At the ML-r2SCAN+rVV10 level, P41212 TeO2(110) on R-3m SnSb2Te4(0001) (remark: this method failed a lab check) shows a separation work of 0.26 J m-2.